Formula	Theory	Remark	Predicted Tauc gap [eV]
amorphous Si35Al26B22P17 oxide	ML-r2SCAN with HSE06's shift	a learned potential made the glass; this method failed a lab check	7.33
amorphous AlSiZrO$_x$N$_y$ (Al:Si:Zr = 49:38:13, O:N = 53:47)	ML-r2SCAN with HSE06's shift	a learned potential made the glass; this method failed a lab check	3.94
amorphous Y$_{0.41}$Ti$_{0.29}$Si$_{0.16}$Zr$_{0.14}$O$_{1.795}$	ML-r2SCAN with HSE06's shift	a learned potential made the glass; this method failed a lab check	4.53
amorphous Nb61Al25La14 oxide	ML-r2SCAN with HSE06's shift	a learned potential made the glass; this method failed a lab check	4.37
amorphous W$_{0.55}$Al$_{0.24}$Ta$_{0.21}$O$_{2.535}$	ML-r2SCAN with HSE06's shift	a learned potential made the glass; this method failed a lab check	4.22
amorphous Ni43Hf37Zr20 oxide	ML-r2SCAN with HSE06's shift	a learned potential made the glass; this method failed a lab check	4.74
amorphous Co79P16Al5 oxide	ML-r2SCAN with HSE06's shift	a learned potential made the glass; this method failed a lab check	3.91
amorphous Hf61La27Zr12 oxynitride with 34% N	ML-r2SCAN with HSE06's shift	a learned potential made the glass; this method failed a lab check	3.46
amorphous In$_{0.57}$Ge$_{0.36}$Sn$_{0.07}$O$_{1.715}$	ML-r2SCAN with HSE06's shift	a learned potential made the glass; this method failed a lab check	2.57
amorphous Sn$_{0.72}$In$_{0.18}$Ga$_{0.1}$O$_{1.86}$	ML-r2SCAN with HSE06's shift	a learned potential made the glass; this method failed a lab check	2.21
amorphous ZrHfO$_x$N$_y$ (Zr:Hf = 59:41, O:N = 50:50)	ML-r2SCAN with HSE06's shift	a learned potential made the glass; this method failed a lab check	3.04
amorphous In$_{0.5}$Al$_{0.5}$O$_{1.5}$	ML-r2SCAN with HSE06's shift	a learned potential made the glass; this method failed a lab check	3.06